Surrogate-model predictions

At the ML-r2SCAN level, silver migration by the vacancy mechanism in Ir (Fm-3m) (fcc, on Ir's site, paired with a vacancy of Ir) shows a migration enthalpy of 2.5 eV.

At the surrogate HSE06 level, a C interstitial beside a N atom occupying an O site in zircon, ZrSiO4 (remark: shallow levels aren't counted) shows a +3/+1 thermodynamic level (from VBM) of 3.1 eV.

At the ML-estimated HSE06 level, Ca on Sn's site next to Nb on Sn's site in cassiterite (SnO2) shows an energy gain upon Ca_Sn(-1) + Nb_Sn(+1) → Ca_Sn–Nb_Sn(0) of 1.06 eV.

According to surrogate HSE06, Ge on the Si site next to a Mn atom at an interstitial site in silicon (remark: shallow levels aren't counted) has a ε(+2/+1) referenced to the valence band edge of 0.34 eV.

According to ML-HSE06, W on Hf's site next to interstitial Li in m-HfO2 has an energy lowering upon pairing, W_Hf(0) + Li_i(+1) → W_Hf–Li_i(+1) of 0.15 eV.

According to surrogate HSE06, Zn on the Al sublattice as a nearest neighbour of one As atom in place of a host Al atom in sapphire (Al2O3) has a stabilization energy of the pair in As_Al(+2) + Zn_Al(0) → As_Al–Zn_Al(+2) of 0.17 eV.

According to ML-estimated HSE06, one Sc atom in place of a host Al atom and the Mo_Al substitutional defect on neighbouring sites in wurtzite AlN has a binding energy of the neutral pair of 0.18 eV.

According to ML-r2SCAN, interstitial vanadium diffusion in ordered zinc-blende SiGe (net charge 0) has a migration barrier of 1.36 eV.

At the ML-HSE06 level, strontium in place of one gallium atom next to an arsenic vacancy in zinc-blende GaAs (remark: shallow levels aren't counted) shows a ε(0/-2) measured down from the conduction band edge of 0.25 eV.

At the ML-DFT-HSE06 level, a vanadium interstitial defect paired with a Zn vacancy in wurtzite zinc monoxide (P6_3mc) shows an E_bind (V(Zn)^{-2} + vanadium(i)^{+2} → (V(Zn)-vanadium(i))^{0}, positive = bound) of 3.99 eV.

According to estimated HSE06, P on Hf's site next to interstitial N in HfZrO4 (Pc) (an ordered alloy) has a pair binding energy (P_Hf(+1) + N_i(+4) → P_Hf–N_i(+5)) of 1.49 eV.

According to surrogate HSE06, the 1NN complex of one Li atom in an interstitial position with Cd substituting for In in bixbyite In2O3 (remark: shallow levels aren't counted) has a (+2/+1) level measured from the valence band maximum of 0.12 eV.

At the ML-estimated HSE06 level, Cd on the Si site paired with a Hf_Si substitution in β-Si3N4 (P63/m) shows a charge-conserving binding energy for Cd_Si(-2) + Hf_Si(0) → Cd_Si–Hf_Si(-2) of 0.14 eV.

At the ML-predicted HSE06 level, the As_C-S_C pair in 4H-SiC shows a binding energy (positive if they attract) (As_C(+1) + S_C(0) + e⁻ → As_C–S_C(0)) of -0.01 eV.

According to surrogate HSE06, a complex of a Ca atom occupying a B site and Y substituting for B in hexagonal BN has a pair binding energy at total charge -1 of 0.68 eV.

At the estimated HSE06 level, interstitial Nb diffusion in GeO2 (P3121) (α-quartz, charge +3) shows a migration barrier of 1.73 eV.

According to ML-predicted HSE06, Mn migration by the interstitial mechanism in GaN (P63mc) (wurtzite, charge +4) has a diffusion barrier of 2.03 eV.

According to ML-predicted r2SCAN, P on interstitial sites in the +1 charge state in GaSb (F-43m) (zinc-blende) has a migration barrier of 0.63 eV.

At the ML-estimated HSE06 level, a K atom at an interstitial site beside Ca replacing a Ga atom in β-Ga2O3 shows a complex binding energy with E_F at the host's own trapped hole's level of 0.13 eV.

According to ML-HSE06, arsenic at an oxygen site paired with zirconium replacing a beryllium atom in wurtzite BeO has a charge-conserving binding energy for As_O(-1) + Zr_Be(+1) → As_O–Zr_Be(0) of 1.95 eV.

At the ML-estimated HSE06 level, the first-neighbour pair formed by a single Nb atom replacing Mo and a single Zn atom replacing Mo in bulk 2H-MoS2 shows a reaction energy gain for Nb_Mo(-1) + Zn_Mo(0) → Nb_Mo–Zn_Mo(-1) of 0.15 eV.

According to surrogate HSE06, a Ga atom occupying a Si site paired with a Sr_Hf substitution in hafnon, HfSiO4 has a binding energy (positive if they attract) (Ga_Si(0) + Sr_Hf(0) → Ga_Si–Sr_Hf(0)) of 0.5 eV.

According to surrogate HSE06, substitutional N on the O sublattice beside Lu in place of one Zr atom in monoclinic ZrO2 (P21/c) has a pair binding energy for a Fermi level at the host's own trapped hole's level of 1.05 eV.

At the ML-estimated HSE06 level, F on Se's site next to In on Zn's site in zinc-blende ZnSe shows a charge-conserving binding energy for F_Se(+1) + In_Zn(+1) → F_Se–In_Zn(+2) of -0.25 eV.